Estimates from a network trained on simulations (not calculations)

We ran ML-r2SCAN+rVV10 on monoclinic TaNi₃P₃ [C2/m] and found that its estimated energy band gap is 0.00 eV.
When amorphous B90Nb10 oxide is calculated with ML-r2SCAN+rVV10 (remark: a learned potential made the glass), the mass density (ρ) is 2.27 g cm⁻³.
We ran ML-r2SCAN+rVV10 on R-3m PtCoO2(0001) on Fm-3m ZrO2(111) (remark: this method failed a lab check) and found that its interfacial work of separation is 2.73 J m-2.
When the polar orthorhombic hafnia-type HfO₂(110)–Re(0001) interface is calculated with ML-r2SCAN+rVV10 (remark: this method failed a lab check), the interfacial work of separation is 1.94 J m-2.
When triclinic Sr₂NiTeO₆ [P1̄] is calculated with ML-r2SCANh (remark: without LO-TO splitting), the top zone-centre optical mode is 765 cm⁻¹.
When Sc on 4H-SiC(0001) is calculated with ML-r2SCAN with HSE06 band edges (remark: this method failed a lab check), the n-type barrier height is 1.34 eV.
We ran ML-DFT (r2SCAN) on amorphous Se-Ga-Sb-S (26 at.% Ga, 20 at.% Sb and 6 at.% S, balance Se) (remark: a learned potential made the glass) and found that its static dielectric constant is 18.2.
We ran ML-DFT (r2SCAN) on Lu3Ni on amorphous HfO2 (remark: a learned potential made the glass) and found that its work of adhesion W_ad for rigid separation is 3.96 J m-2.